Machine-learning estimates, not calculations

{"formula": "trigonal SrMg2As2(0001)/monoclinic HfSe3(001)", "xc": "ML-predicted r2SCAN+rVV10", "interface separation energy [J m⁻²]": 0.63}